Surrogate-model predictions

surrogate HSE06 hybrid DFT predicts that the complex formed by C incorporated on the N sublattice and C incorporated on the N sublattice (C_N–C_N) in beta-Si3N4 (space group P6_3/m) has a binding energy E_b for neutral pair from neutral constituents (positive if bound) of 0.83 eV. surrogate HSE06 hybrid DFT predicts that the complex formed by Ti incorporated on the Al sublattice and Be in an interstitial position (Ti_Al–Be_i) in wurtzite AlN (remark: shallow levels aren't counted) has a transition level ε(+3/+2) measured from the VBM of 2.03 eV. surrogate HSE06 hybrid DFT predicts that the complex formed by C incorporated on the Al sublattice and Cl in an interstitial position (C_Al–Cl_i) in α-Al2O3 (space group R-3c) (remark: shallow levels aren't counted) has a transition level ε(−3/−4) measured from the VBM of 6.82 eV. ML-estimated r2SCAN meta-GGA predicts that As migration by the vacancy mechanism in Rh (space group Fm-3m) (fcc, on Rh's site, paired with a vacancy of Rh) has a migration barrier of 1.4 eV. surrogate HSE06 hybrid DFT gives the complex formed by Ti incorporated on the La sublattice and Y incorporated on the La sublattice (Ti_La–Y_La) in hexagonal La2O3 (space group P-3m1) (remark: shallow levels aren't counted) a transition level ε(0/−1) measured from the VBM of 4.43 eV. ML-HSE06 hybrid DFT gives the complex formed by C incorporated on the Sr sublattice and Zn incorporated on the Ti sublattice (C_Sr–Zn_Ti) in tetragonal TiSrO3 (space group I4/mcm) (remark: shallow levels aren't counted) a transition level ε(+3/+2) measured from the VBM of 0.38 eV. ML-HSE06 hybrid DFT predicts that the complex formed by Cl incorporated on the P sublattice and a missing P atom (Cl_P–v_P) in 3C-GaP (remark: shallow levels aren't counted) has a transition level ε(+1/0) measured from the VBM of 1.4 eV. ML-estimated HSE06 hybrid DFT predicts that the complex formed by Al incorporated on the Hf sublattice and Mn incorporated on the Hf sublattice (Al_Hf–Mn_Hf) in polar orthorhombic HfO2 (space group Pca2_1) (remark: shallow levels aren't counted) has a transition level ε(+2/+1) measured down from the CBM of 5.4 eV. estimated HSE06 hybrid DFT gives the complex formed by In incorporated on the Si sublattice and a missing Si atom (In_Si–v_Si) in zinc-blende SiGe (long-range-ordered alloy) a binding energy E_b for (In_Si–v_Si)^{+1} from In_Si^{-1} + v_Si^{+1} + h⁺ (positive if bound) of 0.66 eV. ML-predicted HSE06 hybrid DFT predicts that the complex formed by Co in an interstitial position and H in an interstitial position (Co_i–H_i) in diamond-cubic Ge (space group Fd-3m) has a binding energy E_b for Fermi level in the middle of the gap (positive if bound) of 0.83 eV. surrogate HSE06 hybrid DFT gives the complex formed by Ge incorporated on the Cu sublattice and Na incorporated on the Cu sublattice (Ge_Cu–Na_Cu) in cuprite Cu2O a binding energy E_b for (Ge_Cu–Na_Cu)^{0} from Ge_Cu^{0} + Na_Cu^{0} (positive if bound) of 0.16 eV. estimated HSE06 hybrid DFT predicts that the complex formed by a P-on-In antisite and Y incorporated on the In sublattice (P_In–Y_In) in zinc-blende InP has a binding energy E_b for (P_In–Y_In)^{+1} from P_In^{+1} + Y_In^{0} (positive if bound) of 0.18 eV. ML-HSE06 hybrid DFT predicts that the complex formed by Ba incorporated on the Mg sublattice and vanadium in an interstitial position in rock-salt MgO has a binding energy E_b for Fermi level in the middle of the gap (positive if bound) of 0.15 eV. estimated HSE06 hybrid DFT gives the complex formed by a substitutional Al impurity and vanadium in an interstitial position in Si-I (remark: shallow levels aren't counted) a transition level ε(+2/+1) measured down from the CBM of 1.12 eV. surrogate HSE06 hybrid DFT predicts that the complex formed by a substitutional B impurity and Ni in an interstitial position (B_C–Ni_i) in C (space group Fd-3m) has a binding energy E_b for (B_C–Ni_i)^{+1} from B_C^{-1} + Ni_i^{+1} + h⁺ (positive if bound) of 1.82 eV. estimated HSE06 hybrid DFT predicts that the complex formed by Te incorporated on the O sublattice and Zr incorporated on the Si sublattice (Te_O–Zr_Si) in α-quartz SiO2 (space group P3_221) (remark: shallow levels aren't counted) has a transition level ε(+3/+2) measured from the VBM of 0.8 eV. surrogate HSE06 hybrid DFT predicts that the complex formed by Ga incorporated on the Zr sublattice and Cu in an interstitial position (Ga_Zr–Cu_i) in baddeleyite (ZrO2) (remark: shallow levels aren't counted) has a transition level ε(0/−2) measured from the VBM of 4.76 eV. ML-estimated HSE06 hybrid DFT gives Bi migration by the interstitial mechanism in YF3 (space group Pnma) (orthorhombic, charge +3) a migration barrier of 1.74 eV. ML-predicted HSE06 hybrid DFT gives the complex formed by an As-on-Ga antisite and a missing As atom (As_Ga–v_As) in zinc-blende GaAs (remark: shallow levels aren't counted) a transition level ε(0/−1) measured from the VBM of 0.93 eV. ML-r2SCAN meta-GGA predicts that P_i diffusion in wurtzite ZnO (+1 charge state) has a migration barrier of 1.16 eV. ML-estimated r2SCAN meta-GGA gives diffusion of the S_C-v_C complex in 4H-SiC (neutral) a migration barrier of 4.21 eV. estimated HSE06 hybrid DFT predicts that Zn on In's site next to interstitial Ni in bixbyite In2O3 (space group Ia-3) (remark: shallow levels aren't counted) has a transition level ε(+1/0) measured from the VBM of 2.59 eV. ML-predicted r2SCAN meta-GGA predicts that W_i diffusion in rutile GeO2 (+4 charge state) has a migration barrier of 1.99 eV. surrogate HSE06 hybrid DFT predicts that C_i diffusion in zinc-blende GaSb (+2 charge state) has a migration barrier of 0.76 eV.